Machine-learning estimates, not calculations

1. monoclinic ZrO2, first-neighbour pair formed by the Li_Zr substitutional defect and Ge substituting for Zr: estimated HSE06 reaction energy gain for Ge_Zr(0) + Li_Zr(-3) → Ge_Zr–Li_Zr(-3) 0.47 eV
2. o-HfO2 in Pca21, Ca on the Hf site next to Lu in place of one Hf atom: ML-HSE06 binding energy (attraction positive) for Ca_Hf(0) + Lu_Hf(-1) → Ca_Hf–Lu_Hf(-1) 0.33 eV
3. bulk hexagonal BN, Mg on B's site next to interstitial Cr: estimated HSE06 pair binding energy for a Fermi level at mid-gap 2.61 eV
4. 3C-SiC, C_Si-Ge_Si complex: ML-estimated HSE06 E_B (neutral) 0.02 eV
5. bixbyite In2O3, S_O substitutional defect with one Y atom in place of a host In atom as its nearest neighbour: ML-estimated HSE06 energy lowering upon pairing, S_O(+4) + Y_In(0) → S_O–Y_In(+4) 0.12 eV
6. theta-Al2O3 in C2/m, iron replacing an aluminum atom next to a Mg_Al substitution: surrogate HSE06 pair binding energy for a Fermi level at the conduction band's bottom -0.54 eV
7. β-Si3N4, Si on N's site next to Y on Si's site: ML-estimated HSE06 pair binding energy for a Fermi level at the conduction band's bottom -0.69 eV
8. In0.5Ga0.5As, with In and Ga in alternate (001) planes (the real alloy is mostly random), Ca_In-Mn_i complex: ML-HSE06 neutral binding energy 1.1 eV
9. alpha-quartz SiO2, first-neighbour pair formed by one Li atom in an interstitial position and the Ge-on-Si substitution: ML-estimated HSE06 binding energy with the Fermi level at the valence band's top 0.02 eV
10. rutile GeO2, 1NN complex of Be substituting for Ge with C on the Ge sublattice: ML-predicted HSE06 binding energy associated with Be_Ge(+1) + C_Ge(0) → Be_Ge–C_Ge(+1) 1.23 eV
11. silicon, B substituting for Si next to a Cl interstitial: estimated HSE06 binding energy (positive if they attract) (between neutral defects) 1.84 eV
12. InGaZnO4 in P2/m, sodium in place of one indium atom paired with a Sr_Zn substitution, an ordered alloy: surrogate HSE06 energy gain upon Na_In(-2) + Sr_Zn(0) → Na_In–Sr_Zn(-2) 0.1 eV
13. β-Ga2O3, S replacing an O atom beside Nb replacing a Ga atom: ML-predicted HSE06 binding energy (attraction positive) for Nb_Ga(+2) + S_O(0) → Nb_Ga–S_O(+2) -0.27 eV
14. bulk 2H-MoS2, Ni_Mo substitution next to substitutional Si on the Mo sublattice: ML-predicted HSE06 binding energy (positive if they attract) (Ni_Mo(-1) + Si_Mo(-1) → Ni_Mo–Si_Mo(-2)) 0.21 eV
15. germanium, 1NN complex of a single Te atom replacing Ge with a single Co interstitial: estimated HSE06 binding energy of the neutral pair -0.12 eV
16. cubic BAs in F-43m, Te in place of one As atom paired with substitutional Te on the As sublattice: surrogate HSE06 neutral-state association energy -0.53 eV
17. wurtzite GaN in P63mc, I on the N sublattice with an extra H atom between lattice sites as its nearest neighbour: surrogate HSE06 binding energy evaluated at mid-gap -0.76 eV
18. wurtzite AlN, one Li atom in an interstitial position and Ge substituting for Al side by side: estimated HSE06 fixed-charge binding energy for Ge_Al(-1) + Li_i(+1) → Ge_Al–Li_i(0) 1.19 eV
19. zinc-blende GaAs, Sr_Ga-F_i pair: surrogate HSE06 association energy for Sr_Ga(-1) + F_i(+1) → Sr_Ga–F_i(0) 0.84 eV
20. cubic Sc2O3 in Ia-3, one Zn atom in place of a host Sc atom adjacent to an empty Sc lattice site: ML-predicted HSE06 binding energy (positive if they attract) (Fermi level at the conduction band's bottom) -0.66 eV